## LaMoBO6 (space group P21)
ML-r²SCAN results
largest thickness coupling k2: 5.77 %

## Fe₃Co₂Au₃ (space group P6̄2m)
ML-r²SCAN results
interband ε2 (1.5 eV): 27.1

## Sc₄NbSnC₂ (space group P6̄m2)
ML-r²SCAN results
interband ε2 (3 eV): 9.8

## LiHg₂InTe₄ (space group I4̄2m)
ML-r²SCAN+rVV10 results
elastic constant (C66): 18.8 GPa

## Hf₂C₃ (space group I4̄3d)
ML-r²SCAN results
volume: 11.2 Å³/atom

## Tl4Ta2O7 (space group P-3m1)
ML-r²SCAN results
estimated least direct gap with spin-orbit coupling: 2.67 eV

## lanthanum tantalum oxynitride (space group P1)
ML-r²SCAN results
density: 9.1 g/cm³

## Sr₂AuZn₃Hf₄ (space group P4̄m2)
ML-r²SCAN results
elastic constant (C13): 54 GPa

## HgCaAsBr (space group Pmma)
ML-r²SCAN and r²SCAN+rVV10 results
ionic permittivity: 5.9

## Ag₂MgSiSe₃S (space group Cm), substitutional Sr impurity at the Ag site
ML-r²SCAN with HSE06 band edges results
remark: further charges may be stable
transition level below conduction band (+1/0): 0.02 eV

## Ba₄SiRuO₈ (space group P4/mmm)
ML-r²SCAN results
spin polarisation of current: -95 %

## Sc₄Be₂Co₅Cu₅Ir (space group Pc)
ML-r²SCAN results
interband ε2 (1 eV): 40.4